{"formula": "SrPF7", "sg": "P21/m", "case": "P and Sr on each other's sites, charge: 0", "xc": "ML-r²SCAN", "site-exchange energy for two neighboring atoms [eV]": 6.5}
{"formula": "CaMgAu2Ga", "sg": "I-4m2", "case": "Ga and Ca on each other's sites, charge: 0", "xc": "ML-r²SCAN", "site-exchange energy for two neighboring atoms [eV]": 1.7}
{"formula": "WAlO4", "sg": "C2/m", "case": "Al/W site exchange, charge: 0", "xc": "ML-r2SCAN+U", "site-exchange energy for two neighboring atoms [eV]": 1.5}
{"formula": "chalcopyrite LGSe", "case": "Li/Ga site exchange, charge: 0", "xc": "ML-r²SCAN", "site-exchange energy for two neighboring atoms [eV]": 1.4}
{"formula": "Pt3Pd2In3ZnMn3", "sg": "R3", "case": "Pt/Pd site exchange, charge: 0", "xc": "ML-r²SCAN", "site-exchange energy for two neighboring atoms [eV]": 0.0}
{"formula": "SrZr3Ga10O22", "sg": "P63/m", "case": "Sr and Ga on each other's sites, charge: 0", "xc": "ML-r²SCAN", "site-exchange energy for two neighboring atoms [eV]": 3.8}
{"formula": "InBa6AsBr4O8", "sg": "P213", "case": "Ba/Br site exchange, charge: 0", "xc": "ML-r²SCAN", "site-exchange energy for two neighboring atoms [eV]": 3.8}
{"formula": "Lu3Os2Ga9", "sg": "Immm", "case": "Lu and Os on each other's sites, charge: 0", "xc": "ML-r²SCAN", "site-exchange energy for two neighboring atoms [eV]": 2.7}
{"formula": "Ga2Be3", "sg": "P4/mbm", "case": "Ga/Be site exchange, charge: 0", "xc": "ML-r²SCAN", "site-exchange energy for two neighboring atoms [eV]": 0.6}
{"formula": "Ti16CoPN2", "sg": "F-43m", "case": "Co and P on each other's sites, charge: 0", "xc": "ML-r²SCAN", "site-exchange energy for two neighboring atoms [eV]": 0.8}
{"formula": "Sn2Ti2HfC2", "sg": "R-3m", "case": "C/Hf site exchange, charge: 0", "xc": "ML-r²SCAN", "site-exchange energy for two neighboring atoms [eV]": 9.3}
{"formula": "PtCo3Fe8", "sg": "I4/mmm", "case": "Co/Fe site exchange, charge: 0", "xc": "ML-r²SCAN", "site-exchange energy for two neighboring atoms [eV]": 0.0}